Rough figures, taken from calculations and perturbed at random.

The table lists the approximate DFT-r2SCAN activation energy for diffusion for Pt-vacancy-assisted migration of Pt-site Re in fcc Pt as 3.3 eV.
The approximate DFT-r2SCAN functional places the activation energy for diffusion for W-vacancy-assisted migration of W-site Zr in bcc W at 5.49 eV.
The short answer is that the approximate r²SCAN (VASP, relaxed) electron SBH shift for P_i in the a-Ti0.50Si0.50 layer of a contact to Si (site 1, coordination 3 Ti + 6 Si, wide sample #1) is about 0.13 eV.
If you need the n-type barrier height for an Al(111)/AgAlTe2(110) stack (remark: this method failed a lab check: a barrier's change between two metals on one substrate), approximate r²SCAN+rVV10 with HSE06 band edges gives 0.8 eV.
The approximate DFT-HSE06 number for the binding energy for neutral defects (positive if bound) of an interstitial C atom paired with substitutional Ga (C_i–Ga_Si) in diamond cubic Si is 1.0 eV.
The energy of segregation from the bulk that approximate HSE06 + spin-orbit coupling assigns to substitutional Se on Si site 19, coordinated by 7 Ti, 1 Ge and 1 Si, in the amorphous layer at the Ti0.50(Si,Ge)0.50/Si0.5Ge0.5 interface (wide sample 2) is about -1.7 eV.
The approximate HSE06 + spin-orbit coupling valence band lineup (In0.5Ga0.5Sb measured from AlSb) for an InxGa1−xSb (x = 0.5)/AlSb heterostructure (substrate: In0.5Ga0.5Sb(001)) is 0.46 eV.
Estimated valence band lineup (RbLuSe2 measured from CoSb3) for RbLuSe2(10-14)/CoSb3(110) (approximate r²SCAN+rVV10 with HSE06 band edges): -1.34 eV.
The entry for Sc replacing Hf paired with N replacing O (Sc_Hf–N_O) in HfO2 (hafnium oxide) (#29) records the approximate PBE0 metastable (-/2-) level relative to the valence band maximum as about 2.3 eV.
For the W_sep (unrelaxed) of a largely disordered Pt3Lu gate on a-HfO2, with 4.5 interfacial O atoms per nm² (remark: a learned potential made the glass), approximate DFT-r2SCAN yields 4.25 J/m^2.
According to approximate dielectric-dependent hybrid + spin-orbit coupling, the valence band lineup (LaScO3 measured from SrZr0.25Ge0.75O3) for a LaScO3/SrZrxGe1−xO3 (x = 0.25) heterostructure (substrate: BiGa0.75In0.25O3(001)) equals 0.08 eV.
Approximate DFT-HSE06 predicts the (0/-) level's depth below the conduction band minimum for Mg replacing Si paired with Mg replacing Si (Mg_Si–Mg_Si) in α-quartz SiO2 (#154) (remark: Mg_Si–Mg_Si can rearrange into a lower defect) to be about 4.7 eV.
When La on Hf's site next to Sc on Hf's site in HfZrO4 (Pc, an ordered alloy) (remark: the host may rearrange around La_Hf–Sc_Hf(+2); the host may rearrange around La_Hf–Sc_Hf(+1)) is treated with approximate DFT-r2SCAN, the (2+/+) level relative to the valence band maximum is about -0.04 eV.
